Machine-learning estimates for materials that may not exist (not simulated directly):

Calculations on In0.875Ga0.125As/ZnTe on InAs(110) with ML-HSE06+SOC (remark: this method failed a lab check) yield a valence band offset Ev(In₀.₈₇₅Ga₀.₁₂₅As) − Ev(ZnTe) of 0.14 eV.
Calculations on an AlAsP (6.25% P)/InGaAs (87.5% In) heterostructure (substrate: InP(001)) with ML-HSE06+SOC (remark: this method failed a lab check) yield a valence band offset Ev(AlAs₀.₉₃₇₅P₀.₀₆₂₅) − Ev(In₀.₈₇₅Ga₀.₁₂₅As) of -0.50 eV.
Calculations on an InP/GaAs₀.₁₂₅P₀.₀₆₂₅Sb₀.₈₁₂₅ heterostructure (substrate: InP(001)) with ML-HSE06+SOC (remark: this method failed a lab check) yield a valence band offset Ev(InP) − Ev(GaAs₀.₁₂₅P₀.₀₆₂₅Sb₀.₈₁₂₅) of -1.08 eV.
Calculations on a Hg₀.₀₆₂₅Zn₀.₉₃₇₅Se₀.₅Te₀.₅/Al₀.₈₁₂₅Ga₀.₁₈₇₅As₀.₆₈₇₅Sb₀.₃₁₂₅ heterostructure (substrate: GaAs(110)) with ML-HSE06+SOC (remark: this method failed a lab check) yield a valence band offset Ev(Hg₀.₀₆₂₅Zn₀.₉₃₇₅Se₀.₅Te₀.₅) − Ev(Al₀.₈₁₂₅Ga₀.₁₈₇₅As₀.₆₈₇₅Sb₀.₃₁₂₅) of -0.34 eV.